| crystal | functional | remark | estimated Tauc gap [eV] |
|---|---|---|---|
| amorphous Ge26In4Te70 | ML-r2SCAN with HSE06's shift | a learned potential made the glass; this method failed a lab check | 0.56 |
| Ge14As20Se56Te10 glass | ML-r2SCAN with HSE06's shift | a learned potential made the glass; this method failed a lab check | 1.48 |
| 66.4Al2O3–27.6SiO2–6K2O glass (mol%) | ML-r2SCAN with HSE06's shift | a learned potential made the glass; this method failed a lab check | 5.70 |
| amorphous Ge53Te35Ga12 | ML-r2SCAN with HSE06's shift | a learned potential made the glass; this method failed a lab check | 0.47 |
| Hf0.7Al0.3O1.044N0.538 glass | ML-r2SCAN with HSE06's shift | a learned potential made the glass; this method failed a lab check | 3.75 |
| 80.5ZnO–14.9Al2O3–4.6ZrO2 glass (mol%) | ML-r2SCAN with HSE06's shift | a learned potential made the glass; this method failed a lab check | 3.02 |
| amorphous Ni51Nb28Zr21 oxide | ML-r2SCAN with HSE06's shift | a learned potential made the glass; this method failed a lab check | 4.16 |
| 62TiO2–38PbO glass (mol%) | ML-r2SCAN with HSE06's shift | a learned potential made the glass; this method failed a lab check | 3.58 |
| amorphous Ta47W42Cr5B6 oxide | ML-r2SCAN with HSE06's shift | a learned potential made the glass; this method failed a lab check | 4.13 |
| P27Te39Se34 glass | ML-r2SCAN with HSE06's shift | a learned potential made the glass; this method failed a lab check | 0.88 |
| Hf8Se58S34 glass | ML-r2SCAN with HSE06's shift | a learned potential made the glass; this method failed a lab check | 1.60 |
| 39.4B2O3–42.5SiO2–18.1Al2O3 glass (mol%) | ML-r2SCAN with HSE06's shift | a learned potential made the glass; this method failed a lab check | 7.32 |
| Ge24S42Se34 glass | ML-r2SCAN with HSE06's shift | a learned potential made the glass; this method failed a lab check | 2.06 |
| 52.8Al2O3–37.4MgO–9.8B2O3 glass (mol%) | ML-r2SCAN with HSE06's shift | a learned potential made the glass; this method failed a lab check | 5.42 |
| Al0.55Si0.45O1.432N0.195 glass | ML-r2SCAN with HSE06's shift | a learned potential made the glass; this method failed a lab check | 5.79 |
| 90SiO2–6TiO2–4HfO2 glass (mol%) | ML-r2SCAN with HSE06's shift | a learned potential made the glass; this method failed a lab check | 5.23 |
| amorphous Ta88Se9In3 oxide | ML-r2SCAN with HSE06's shift | a learned potential made the glass; this method failed a lab check | 4.58 |
| Ti0.77Y0.23O0.269N1.077 glass | ML-r2SCAN with HSE06's shift | a learned potential made the glass; this method failed a lab check | 2.84 |
| In4As76Se20 glass | ML-r2SCAN with HSE06's shift | a learned potential made the glass; this method failed a lab check | 0.93 |
| 92.5WO3–7.5Ta2O5 glass (mol%) | ML-r2SCAN with HSE06's shift | a learned potential made the glass; this method failed a lab check | 3.95 |
| 52La2O3–48P2O5 glass (mol%) | ML-r2SCAN with HSE06's shift | a learned potential made the glass; this method failed a lab check | 6.42 |
| 79.3SiO2–8.7Ta2O5–12ZrO2 glass (mol%) | ML-r2SCAN with HSE06's shift | a learned potential made the glass; this method failed a lab check | 5.53 |
| Hf0.92Si0.08O1.797N0.135 glass | ML-r2SCAN with HSE06's shift | a learned potential made the glass; this method failed a lab check | 4.64 |
| amorphous Al68Si20Y12 oxide | ML-r2SCAN with HSE06's shift | a learned potential made the glass; this method failed a lab check | 6.09 |
| In28Sn8S64 glass | ML-r2SCAN with HSE06's shift | a learned potential made the glass; this method failed a lab check | 1.59 |
| 49ZrO2–34SiO2–17TeO2 glass (mol%) | ML-r2SCAN with HSE06's shift | a learned potential made the glass; this method failed a lab check | 4.59 |
| Ge11Sb10Se70Te9 glass | ML-r2SCAN with HSE06's shift | a learned potential made the glass; this method failed a lab check | 1.31 |
| 57Al2O3–43Lu2O3 glass (mol%) | ML-r2SCAN with HSE06's shift | a learned potential made the glass; this method failed a lab check | 5.49 |
| 45.2HfO2–41.8SiO2–9Ta2O5–4Al2O3 glass (mol%) | ML-r2SCAN with HSE06's shift | a learned potential made the glass; this method failed a lab check | 5.28 |
| 57.4Ta2O5–27.8Al2O3–14.8SiO2 glass (mol%) | ML-r2SCAN with HSE06's shift | a learned potential made the glass; this method failed a lab check | 4.85 |
| 49Al2O3–27Ta2O5–24La2O3 glass (mol%) | ML-r2SCAN with HSE06's shift | a learned potential made the glass; this method failed a lab check | 5.22 |
| 85Ga2O3–8Ta2O5–7Al2O3 glass (mol%) | ML-r2SCAN with HSE06's shift | a learned potential made the glass; this method failed a lab check | 3.88 |